cubic K2LiSbI6 (Fm-3m) / ML-r2SCAN+rVV10 / conduction-band effective mass 0.4 m0
orthorhombic FrBa2SbAs2O10 (Pmm2) / ML-r2SCAN / conduction-band effective mass 0.5 m0
cubic NbSi4N7 (F-43m) / ML-r2SCAN / conduction-band effective mass 0.7 m0
monoclinic Sr4GdInB4Cl2O12 (C2/c) / ML-r2SCAN / conduction-band effective mass 1.0 m0
orthorhombic KHC4O4F2 (Pbcm) / ML-r2SCAN+rVV10 / conduction-band effective mass 4 m0
orthorhombic strontium titanium oxide Sr15TiO17 (Pmm2) / ML-r2SCAN+rVV10 / conduction-band effective mass 1.0 m0
tetragonal hafnium zirconium nitride HfZr2N4 (I-4m2) / ML-r2SCAN / conduction-band effective mass 0.3 m0
(SF3)(BF4) (Cmc21) / ML-r2SCAN+rVV10 / conduction-band effective mass 6 m0